A fitted model's guesses for known or invented materials (not calculations).

ML-r2SCAN run on CaLaGe4Pd2Au2 (space group No. 119) finished: unscreened Drude ħω_p = 4.56 eV
ML-r²SCAN+U run on Mn2CoB2Se3S3 (space group No. 2) finished: E(VB) − E(VB−1) in the spin channel of the valence-band maximum = 0.090 eV
ML-r²SCAN+rVV10 run on CuZn (110) in contact with β-NaFeO2-structured MgSiN2 (100) finished: separation between the metal and substrate slabs = 2.09 angstrom
ML-r2SCAN run on Ir2Ni6Rh (space group No. 12) finished: elastic constant C12 = 194 GPa
ML-PBEsol run on Ba7HoZn16O16 (space group No. 121) finished: total DOS at the Fermi energy = 0.105 per eV per atom
ML-r²SCAN+rVV10 run on LiInGe2O6 (space group No. 15) finished: cV(298 K) = 0.500 kJ/(kg K)
ML-r²SCAN+rVV10 run on Tl2KF3 (space group No. 71) finished: electron effective mass along c = 0.77 m_e
ML-r²SCAN+rVV10 run on Dy5CuSb2 (space group No. 62) finished: crystallographic density Dx = 8.82 g cm⁻³